Machine-learning estimates, not calculations

{"formula": "cubic NbO(100) on a rhombohedral Ti₅Al₂C₃(0001) substrate", "xc": "ML-r²SCAN+rVV10", "interfacial work of separation [J m⁻²]": 3.62}
{"formula": "cubic TiN(100) on a hexagonal NiAs(101̄0) substrate", "xc": "ML-r²SCAN+rVV10", "interfacial work of separation [J m⁻²]": 1.29}
{"formula": "P-31m PbSb2O6(10-12) on Cmc21 SrBi2Ta2O9(100)", "xc": "ML-r²SCAN+rVV10", "interfacial work of separation [J m⁻²]": 1.36}
{"formula": "cubic BaO(100) on a tetragonal CuInTe₂(001) substrate", "xc": "ML-r²SCAN+rVV10", "interfacial work of separation [J m⁻²]": 0.46}
{"formula": "Cu(111) on top of PtCoO₂(011̄2) (delafossite type)", "xc": "ML-r²SCAN+rVV10", "remark": "this method has passed no lab check, and failed one on pairs that react", "interfacial work of separation [J m⁻²]": 2.24}
{"formula": "hexagonal ZrB₂(0001) on an orthorhombic PdF₄(110) substrate", "xc": "ML-r²SCAN+rVV10", "remark": "this method failed a lab check: work of separation", "interfacial work of separation [J m⁻²]": 9.41}
{"formula": "I4/mcm Ta2B(101) on I-42d CuInSe2(101)", "xc": "ML-r²SCAN+rVV10", "remark": "this method failed a lab check: work of separation", "interfacial work of separation [J m⁻²]": 2.67}
{"formula": "rhombohedral BaSnF₆(101̄0) on a cubic NaH(100) substrate", "xc": "ML-r²SCAN+rVV10", "interfacial work of separation [J m⁻²]": 0.37}
{"formula": "Fm-3m Pt(111) on Pnnm PtGe2(101)", "xc": "ML-r²SCAN+rVV10", "interfacial work of separation [J m⁻²]": 3.17}
{"formula": "tetragonal RuO₂(101) on a hexagonal CaIn₂P₂(0001) substrate", "xc": "ML-r²SCAN+rVV10", "remark": "this method failed a lab check: work of separation", "interfacial work of separation [J m⁻²]": 1.8}
{"formula": "P-6m2 WN(0001) on Pm-3m TlBr(100)", "xc": "ML-r²SCAN+rVV10", "remark": "this method failed a lab check: work of separation", "interfacial work of separation [J m⁻²]": 0.79}
{"formula": "P63/mmc PtSn(10-10) on P4/nmm BiOF(001)", "xc": "ML-r²SCAN+rVV10", "remark": "this method failed a lab check: work of separation", "interfacial work of separation [J m⁻²]": 0.36}
{"formula": "R-3m TlSbTe2(0001) on F-43m BN(111)B", "xc": "ML-r²SCAN+rVV10", "interfacial work of separation [J m⁻²]": 0.54}
{"formula": "cubic FeNi₃(111) on an orthorhombic Si₂N₂O(100) substrate", "xc": "ML-r²SCAN+rVV10", "remark": "this method failed a lab check: work of separation", "interfacial work of separation [J m⁻²]": 2.27}
{"formula": "cubic SrPd₂(111) on a cubic Li₃Sb(111) substrate", "xc": "ML-r²SCAN+rVV10", "remark": "this method failed a lab check: work of separation", "interfacial work of separation [J m⁻²]": 1.36}
{"formula": "tetragonal Zr₃Te(110) on a hexagonal Zr₃Al₃C₅(0001) substrate", "xc": "ML-r²SCAN+rVV10", "interfacial work of separation [J m⁻²]": 3.73}
{"formula": "hexagonal Zn(0001) on a cubic MgTe₂(100) substrate", "xc": "ML-r²SCAN+rVV10", "remark": "this method failed a lab check: work of separation", "interfacial work of separation [J m⁻²]": 0.48}
{"formula": "tetragonal MnPd(101) on a cubic Cr(100) substrate", "xc": "ML-r²SCAN+rVV10", "interfacial work of separation [J m⁻²]": 3.33}
{"formula": "orthorhombic Nb₂C(011) on a hexagonal Mg(101̄0) substrate", "xc": "ML-r²SCAN+rVV10", "interfacial work of separation [J m⁻²]": 2.35}
{"formula": "hexagonal Pd₂Si(112̄1) on a hexagonal La₁₀Si₈O₃(101̄0) substrate", "xc": "ML-r²SCAN+rVV10", "interfacial work of separation [J m⁻²]": 2.56}
{"formula": "orthorhombic YGe(010) on a tetragonal Mo₂N(100) substrate", "xc": "ML-r²SCAN+rVV10", "interfacial work of separation [J m⁻²]": 3.14}
{"formula": "Pnma TiB(001) on Fm-3m Pt(111)", "xc": "ML-r²SCAN+rVV10", "interfacial work of separation [J m⁻²]": 5.15}
{"formula": "cubic Co₂MnSi(111) on an orthorhombic Ta₅B₆(010) substrate", "xc": "ML-r²SCAN+rVV10", "interfacial work of separation [J m⁻²]": 5.33}
{"formula": "tetragonal Pt₂Si(112) on a monoclinic TiS₃(001) substrate", "xc": "ML-r²SCAN+rVV10", "remark": "this method failed a lab check: work of separation", "interfacial work of separation [J m⁻²]": 0.7}